Read every value below as a machine-learned estimate of what the stated method would give, not as a calculation or measurement. Some random noise has been added.

For reference, the surrogate HSE trapping energy (energy released when the neutral cluster binds one more neutral interstitial) for the zirconium interstitial held at a vacancy decorated with two Te on adjacent substitutional sites in Si is about 2.0 eV.
For Ba on Si's site next to Y on Si's site in zinc-blende SiGe (F-43m, an ordered alloy), the binding energy (positive if they attract) (between neutral defects) expected from surrogate HSE is about 1.4 eV.
In the surrogate HSE description of a nearest-neighbor Cu_Ge–Bi_Ge pair in α-Ge, the association energy (isolated defects minus complex) for neutral defects is about 1.1 eV.
The short answer is that the surrogate HSE Eb (energy released on pairing) for neutral defects for a defect pair of substitutional cobalt on the silicon site and substitutional carbon on the germanium site (Co_Si–C_Ge) in zincblende Si0.5Ge0.5 (an ordered alloy) is about 0.5 eV.
Surrogate HSE puts the binding energy of the added interstitial for the complex formed when an interstitial zinc atom joins the vacancy-centred N2V cluster in diamond-cubic Ge (Fd-3m) (remark: all defects neutral) at about 4.0 eV.
For a defect pair of substitutional Nb on the Si site and substitutional vanadium on the Ge site in zinc-blende SiGe (ordered alloy phase), the surrogate HSE binding energy (positive if they attract) (between neutral defects) is 1.4 eV.
The surrogate HSE data give the sequential binding energy (energy with which the preformed neutral cluster holds one further neutral interstitial) for the vacancy-dopant cluster Sn3V in Si (silicon) after capturing an extra silver atom between lattice sites as 2.2 eV.
We consider the vacancy-dopant cluster CV in Ge after capturing zinc at an interstitial site, for which the surrogate HSE trapping energy (energy released when the neutral cluster binds one more neutral interstitial) is about 5.2 eV.
